Estimated by a model fitted to DFT

copper(I) oxide (Pn3̄m), Ba–Ge defect pair (Ba_Cu–Ge_Cu) / ML-hybrid DFT (HSE06) / binding energy (positive if they attract) (between neutral defects): 0.85 eV
2H-aluminum nitride, Zn–N defect pair (Zn_Al–Nᵢ) / ML-estimated hybrid DFT (HSE06) / binding energy (positive if they attract) (between neutral defects): 2.41 eV